Machine-learning estimates, not calculations

4H-SiC, pair made of oxygen replacing carbon and tellurium replacing carbon (O_{C}–Te_{C})
functional: ML-DFT-HSE06
binding energy of the complex for neutral pair from neutral constituents (positive means attraction): 1.34 eV

alpha-quartz SiO2 [P3_221], pair made of arsenic replacing oxygen and carbon replacing silicon (As_{O}–C_{Si})
functional: estimated DFT-HSE06
binding energy of the complex for As_{O}[0] + C_{Si}[0] → (As_{O}-C_{Si})[0] (positive means attraction): 2.24 eV

cubic BAs [F-43m], Ag on B's site next to I on As's site
functional: ML-DFT-HSE06
remark: shallow levels aren't counted
donor ionization energy (+/0): 1.37 eV

monoclinic HfO2 [P21/c], C on O's site next to K on Hf's site
functional: ML-predicted DFT-HSE06
binding energy of the complex for neutral pair from neutral constituents (positive means attraction): 7.63 eV

C [Fd-3m], pair made of sulfur at a substitutional site and copper at an interstitial site (S_{C}–Cu_{i})
functional: estimated DFT-HSE06
binding energy of the complex for S_{C}[+] + Cu_{i}[+] → (S_{C}-Cu_{i})[2+] (positive means attraction): -0.42 eV

ZnGaInO4 [P2/m], pair made of silver replacing gallium and boron replacing gallium (Ag_{Ga}–B_{Ga}), an ordered alloy
functional: estimated DFT-HSE06
binding energy of the complex for Fermi level in the middle of the gap (positive means attraction): 0.53 eV

ZnO, pair made of carbon replacing oxygen and fluorine at an interstitial site (C_{O}–F_{i})
functional: ML-DFT-HSE06
remark: shallow levels aren't counted
E(2+/+) - E_VBM: 1.13 eV

rocksalt TaC, diffusion of the Na_{C}-V_{C} complex
functional: ML-predicted DFT-r2SCAN
migration barrier: 4.11 eV

α-Al2O3 [R-3c], pair made of an oxygen vacancy and iron at an interstitial site (V_{O}–Fe_{i})
functional: estimated DFT-HSE06
remark: shallow levels aren't counted
E(+/0) - E_VBM: 5.42 eV

β-Ga2O3 [C2/m], Cd on Ga's site next to Ge on Ga's site
functional: ML-DFT-HSE06
binding energy of the complex for Cd_{Ga}[−] + Ge_{Ga}[+] → (Cd_{Ga}-Ge_{Ga})[0] (positive means attraction): 0.52 eV

GaP, pair made of tellurium replacing phosphorus and tungsten replacing gallium (Te_{P}–W_{Ga})
functional: ML-predicted DFT-HSE06
remark: shallow levels aren't counted
E(+/0) - E_VBM: 1.4 eV

InP, ruthenium interstitial migration, net charge 0
functional: estimated DFT-HSE06
migration barrier: 0.96 eV

TiN, diffusion of the I_{N}-V_{N} complex
functional: ML-DFT-r2SCAN
migration barrier: 3.72 eV

zircon-type ZrSiO4, indium interstitial migration, triply positive
functional: estimated DFT-HSE06
migration barrier: 0.46 eV

GaN, pair made of calcium replacing gallium and chromium at an interstitial site (Ca_{Ga}–Cr_{i})
functional: ML-predicted DFT-HSE06
binding energy of the complex for Ca_{Ga}[−] + Cr_{i}[2+] → (Ca_{Ga}-Cr_{i})[+] (positive means attraction): 1.5 eV

beta-Si3N4, pair made of titanium replacing silicon and zinc replacing silicon (Ti_{Si}–Zn_{Si})
functional: ML-estimated DFT-HSE06
remark: shallow levels aren't counted
E_CBM - E(0/−): 4.98 eV